Estimates from a network trained on simulations for materials that may not exist (not first-principles results).

Q: What does ML-r²SCAN give for a neutral scandium monovacancy in Sc2TaB6 (P6/mmm) (Sc-rich growth conditions)?
A: The formation enthalpy is 4.79 eV.

Q: What does ML-r2SCAN+rVV10 give for Ac2TcO5 (I4/m)?
A: The modulus of rigidity is 57 GPa.